Machine-learning estimates, not calculations

| compound | space group | system | method | remark | result |
|---|---|---|---|---|---|
| wurtzite GaN | - | 1NN complex of an interstitial Li atom with Ga on the N sublattice | ML-HSE06 | - | binding energy (positive if they attract) (Ga_N(-2) + Li_i(+1) → Ga_N–Li_i(-1)) 1.4 eV |
| 4H-SiC | - | Ge at a site normally held by C next to the C vacancy | estimated HSE06 | - | binding energy of the pair in charge state +2 0.98 eV |
| ZrO2 | P42/nmc | N on the O site paired with a O vacancy carrying total charge -1, tetragonal | ML-predicted r2SCAN | - | migration barrier 2.32 eV |
| diamond cubic Si | Fd-3m | As_Si-B_Si pair | surrogate HSE06 | - | charge-neutral pair binding energy 1.51 eV |
| sapphire (Al2O3) | - | interstitial Cu paired with a single Ni interstitial at nearest-neighbour distance | ML-estimated HSE06 | shallow levels aren't counted | +4/+3 level, VBM-referenced 1.96 eV |
| HfO2 | - | Te on interstitial sites [+6], monoclinic | ML-estimated r2SCAN | - | kinetic barrier to long-range diffusion 2.76 eV |
| Si2N2O | Cmc21 | one N atom in place of a host O atom immediately neighbouring Be on the Si sublattice | surrogate HSE06 | - | defect-pair binding energy for Be_Si(0) + N_O(+1) → Be_Si–N_O(+1) 2.69 eV |
| zircon, ZrSiO4 | - | first-neighbour pair formed by a vacancy left by a missing O atom and Mn occupying one Zr site | estimated HSE06 | shallow levels aren't counted | transition level for +3/+2 relative to the VBM 0.29 eV |
| ZnTe | F-43m | substitutional Cu on the Zn sublattice paired with a Mn atom at an interstitial site | ML-estimated HSE06 | - | binding energy (positive if they attract) (Fermi level at the valence band's top) 0.65 eV |